Estimated by a model fitted to DFT

## ZrC(100) with a Hf3Te2(001) overlayer
estimated r²SCAN+rVV10 results
work of separation: 0.52 J/m²

## ScGe(010) with an InTe(100) overlayer
estimated r²SCAN+rVV10 results
work of separation: 1.15 J/m²

## tetragonal HfO2(100) with a TiSi2(021) (Cmcm) overlayer
estimated r²SCAN+rVV10 results
remark: this method failed a lab check: work of separation
work of separation: 0.98 J/m²

## BaAgP(0001) with a KYS2(0001) overlayer
estimated r²SCAN+rVV10 results
work of separation: 1.27 J/m²

## R-3m PtCoO2(0001) on P-3m1 Ag2F(10-10)
estimated r²SCAN+rVV10 results
work of separation: 2.87 J/m²

## NdAlO3(10-14) with a Hf5Te4(100) overlayer
estimated r²SCAN+rVV10 results
remark: this method failed a lab check: work of separation
work of separation: 0.9 J/m²

## hexagonal La(0001) with a ThTe(111) overlayer
estimated r²SCAN+rVV10 results
work of separation: 1.77 J/m²

## Ge2As2Te5(0001) with a W2C(101) overlayer
estimated r²SCAN+rVV10 results
remark: this method failed a lab check: work of separation
work of separation: 2.5 J/m²

## TiAl(101)–OsB2(210) interface
estimated r²SCAN+rVV10 results
remark: this method has passed no lab check, and failed one on pairs that react
work of separation: 3.95 J/m²

## WSe2(0001) with a LaAsTe(001) overlayer
estimated r²SCAN+rVV10 results
work of separation: 0.35 J/m²

## K2UO4(001) with a ZnAl2Te4(100) overlayer
estimated r²SCAN+rVV10 results
work of separation: 0.22 J/m²

## Pt3Te4(0001) with a PtTe2(0001) overlayer
estimated r²SCAN+rVV10 results
work of separation: 0.6 J/m²

## LiI(100) with a PbSe(100) overlayer
estimated r²SCAN+rVV10 results
work of separation: 0.49 J/m²

## GdGaO3(110) with a Mg(10-10) overlayer
estimated r²SCAN+rVV10 results
remark: this method failed a lab check: work of separation
work of separation: 1.55 J/m²

## Sr(001)–V2C(110) interface
estimated r²SCAN+rVV10 results
remark: this method has passed no lab check, and failed one on pairs that react
work of separation: 2.01 J/m²

## R-3m HgIn(10-14) on Fm-3m TiN(100)
estimated r²SCAN+rVV10 results
work of separation: 1 J/m²

## Cs(110) with a MoB(001) overlayer
estimated r²SCAN+rVV10 results
work of separation: 1.05 J/m²

## Pnma Ni3B(011) on Pa-3 MgTe2(100)
estimated r²SCAN+rVV10 results
remark: this method failed a lab check: work of separation
work of separation: 1.89 J/m²

## Lu(0001) with a TiN(100) overlayer
estimated r²SCAN+rVV10 results
work of separation: 2.57 J/m²

## Cmcm ZrGe2(021) on P63/mmc Dy(10-10)
estimated r²SCAN+rVV10 results
work of separation: 2.66 J/m²

## CaMg2As2(0001) with a hexagonal Si3N4(0001) overlayer
estimated r²SCAN+rVV10 results
work of separation: 2.54 J/m²

## MnSb(10-10) with an Ac(100) overlayer
estimated r²SCAN+rVV10 results
work of separation: 1.99 J/m²

## ScF3(110) with a LiC(101) overlayer
estimated r²SCAN+rVV10 results
work of separation: 0.42 J/m²

## CaBr2(100) with a Ni5Ge3(100) overlayer
estimated r²SCAN+rVV10 results
remark: this method failed a lab check: work of separation
work of separation: 0.77 J/m²